Estimates, from a fitted model

# ML-estimated static permittivity; ML-estimated fundamental band gap [eV]; ML-estimated Debye temperature Θ_D [K]; ML-estimated temperature of fusion [kelvins]; ML-estimated enthalpy of formation from the elements [eV/atom]
RbPdCl3 (Pm-3m, no. 221), 8.2 2.0 190 728 -1.36
InAs2H4NO7, 7.3 4.1 305 703 -1.19
TlS3, 17.4 2.1 156 642 -0.16
YTi2HO6, 34.1 3.5 557 1676 -3.15
Ni3Te2As2O14, 9.1 3.1 452 1411 -1.31
Ba3Ca2Ta4O15, 35.3 4.0 385 2023 -3.31
La2Tb2Zr2Ta2O15, 30.1 4.2 439 2332 -3.67
Ca2Sc6Cu3Se2O20, 14.0 2.5 524 1671 -2.61
LaTiO3Cl, 20.1 3.7 382 1784 -3.42
Sr3Al8Ti4O23, 20.8 3.7 619 1879 -3.39
Ca0.95Zn0.05V2O6 (C2/m, no. 12), 12.9 2.4 424 1290 -2.67
Ba2HoNbCe0.0178Ti0.0002O6.036, 39.7 3.8 438 2712 -3.44
AgAlMoWO8, 11.3 3.0 336 1208 -2.11
TlAg2I3, 10.6 2.5 99.0 636 -0.43
Mn(NF4)F, 4.81 4.1 242 467 -1.61
InH3, 11.2 3.8 230 346 0.33
Sr4ErB3O10, 10.5 6.0 409 1804 -3.25
Si4MnH2O10, 5.6 5.5 483 1097 -2.64
Nd2CuSi2O8, 9.5 3.0 440 1854 -3.12
Na2TiGe2O7, 14.0 4.1 431 1250 -2.35
KCaMnF5, 7.1 6.4 387 1208 -3.44
BeMo2H14, 7.7 4.1 395 396 0.10
Cd0.96Zn0.04S (P63mc, no. 186), 8.7 2.5 219 1627 -0.79
MgGaO(FeO3), 12.5 2.5 628 1841 -2.33
Ba2SNbO6, 16.3 3.5 330 1630 -2.78
F (Cmce), 2.69 6.2 153 75.6 -0.22
LiOCF, 5.3 4.8 380 545 -1.87
BaMn0.9Zr0.1O3, 30.2 2.3 406 1827 -2.67
Te0.1S0.9, 8.0 2.3 179 444 -0.02
NiSe6O13, 9.4 3.6 301 774 -0.90
Ce0.5Sm0.5O1.9, 22.2 3.2 435 2667 -3.79
TeS, 18.6 1.4 166 589 0.00